According to ML-DFT (r2SCAN), Ni$_{4}$CaAs$_{2}$ in R$\bar{3}$m, rhombohedral has a current spin polarization of 17 %. At the ML-DFT (r2SCAN) level, Zn$_{6}$Si$_{2}$GeO$_{12}$ in P1, triclinic shows a maximum effective transverse piezoelectric coefficient e$_{31}$,f of 0.62 C m⁻².